Q: What does ML-r2SCAN+rVV10 give for the (11-22) face of Ti35Sn [No. 187]?
A: The work function is 3.8 eV.

Q: What does ML-r²SCAN give for the (01-18) face of HfMo4C5 [No. 166]?
A: The work function is 4.1 eV.

Task: estimate the ML-r2SCAN+rVV10 result for the (0 0 1) face of La3AsTe2 [No. 71].
Answer: work function 2.7 eV

Task: estimate the ML-r²SCAN result for the (1 0 0) face of LaPtCu [No. 62].
Answer: work function 2.4 eV

Task: estimate the ML-r²SCAN result for the (1 0 0) face of LaNbP [No. 62].
Answer: work function 2.9 eV

Task: estimate the ML-r²SCAN result for the (102) surface of VMo14Cr [P4/mmm].
Answer: work function 4.2 eV

Task: estimate the ML-r²SCAN result for the (001) surface of Ti3Cu14Ge7Te19O7 [P2/m].
Answer: work function 5.3 eV

Task: estimate the ML-r2SCAN+rVV10 result for the (0001) face of Ba8Rh3S [No. 166].
Answer: work function 2.7 eV

Task: estimate the ML-r²SCAN result for the (101) surface of CaAuGa2 [Immm].
Answer: work function 3.1 eV

Q: What does ML-r²SCAN give for the (1 1 0) face of ZrPt2Cu [No. 225]?
A: The work function is 4.4 eV.

Task: estimate the ML-r²SCAN result for the (11-20) surface of HfSi2 [P6422].
Answer: work function 4.0 eV

Q: What does ML-r²SCAN give for the (1 0 -4) face of Ga5Ge2Bi [No. 1]?
A: The work function is 4.3 eV.

Q: What does ML-r²SCAN give for the (101) surface of Ca5Sn3 [I4/mcm]?
A: The work function is 3.3 eV.

Task: estimate the ML-r²SCAN result for the (1 1 0) face of Mg2RuIn [No. 225].
Answer: work function 4.0 eV

Task: estimate the ML-r²SCAN result for the (2 1 0) face of Sr3Ir2 [No. 127].
Answer: work function 2.6 eV

Task: estimate the ML-r²SCAN result for the (10-11) surface of Co15VS32 [R-3m].
Answer: work function 5.4 eV

Task: estimate the ML-r²SCAN result for the (0001) face of HoN3 [No. 194].
Answer: work function 3.8 eV

Q: What does ML-r²SCAN give for the (1 1 0) face of Zr4N3 [No. 221]?
A: The work function is 2.9 eV.

Task: estimate the ML-r²SCAN result for the (110) surface of NiCaZn2 [P4/mmm].
Answer: work function 3.2 eV

Task: estimate the ML-r²SCAN result for the (2 1 1) face of Ta4FeB [No. 124].
Answer: work function 4.3 eV

Q: What does ML-r²SCAN give for the (11-20) face of Pt2AuBi [No. 187]?
A: The work function is 4.6 eV.

Q: What does ML-r²SCAN give for the (1 1 2) face of Y3HoHgB2Ir2 [No. 62]?
A: The work function is 3.3 eV.

Q: What does ML-r²SCAN give for the (5 1 1) face of CsNa7Br2 [No. 63]?
A: The work function is 2.4 eV.

Q: What does ML-r²SCAN give for the (0001) face of Th5Ge3 [No. 193]?
A: The work function is 2.9 eV.